# Properties predicted by machine learning for materials that may not exist (not calculations)

ML-r2SCAN meta-GGA run on Sc11Ba10 (space group I4/mmm), (101) surface finished: work function Φ = 2.5 eV
ML-r2SCAN meta-GGA run on Tb10Dy5Se21 (space group P1), (100) surface plane finished: work function Φ = 3.4 eV
ML-r2SCAN meta-GGA run on ZrNiBi (space group F-43m), (110) surface plane finished: work function Φ = 4.1 eV
ML-r2SCAN meta-GGA run on Ca2Mg3Au4 (space group P2_1/c), (010) surface plane finished: work function Φ = 3.5 eV